A fitted model's guesses for known or invented materials (not first-principles results)

Within ML-r²SCAN with HSE06's shift, amorphous scandium lanthanum silicon titanium oxide (La/(Sc+La+Si+Ti) = 0.17, Si/(Sc+La+Si+Ti) = 0.13, Ti/(Sc+La+Si+Ti) = 0.13) (remark: a learned potential made the glass; this method failed a lab check) is found to have a predicted E_g (Tauc) of 4.7 eV. C3H4KSb3OS3(001) [P-1, no. 2] (from the bulk band edges) was studied in ML-r²SCAN+rVV10, where its ionisation energy equals 4.8 eV. La14TaTi17W7N37 [P63/mmc] was studied in ML-r2SCAN meta-GGA, where its shear modulus μ equals 130 GPa. Fr7CsAl8Po16 [C2/c, no. 15] (T/K = 300) was studied in ML-r2SCAN meta-GGA, where its phonon thermal conductivity of the isotopically pure crystal equals 0.24 W/(m K).